# ML estimates for materials that may not exist

## rock-salt TbN
ML-r2SCAN results
Drude plasma frequency: 1.14 eV

## MgHCl2 (C2/m, monoclinic)
ML-HSE06 results
estimated band-gap energy: 7.12 eV